ML estimates for real and hypothetical materials (not simulated directly).

At the ML-r2SCAN with HSE06 band edges level, Sb on As's site in LaZn3As3 (space group R-3) (in the growth that favours it most) (remark: further charges may be stable) shows a formation energy (E_F = E_g/2) of 0.3 eV.
According to ML-DFT-r2SCAN, the neutral point defect v_{Gd} in Gd3UO7 (space group P-1) (Gd-rich conditions) has a formation energy E_f of 9.1 eV.
According to ML-DFT-r2SCAN, Mg9Ag2Bi (space group I4) has a plasma energy of 4.7 eV.
At the ML-r2SCAN+rVV10 with HSE06 band edges level, the point defect Ti_{La} in LaPS4 (space group I4_1/acd) (in the growth limit that most favours this defect) (remark: further charges may be stable) shows a formation energy (E_F = E_g/2) of 1.5 eV.